Estimated by a model fitted to DFT

Compound	Theory	Work of interfacial separation [J m⁻²]
Cmcm YGe(111) on I41md TaAs(001)	ML-r2SCAN+rVV10	3.4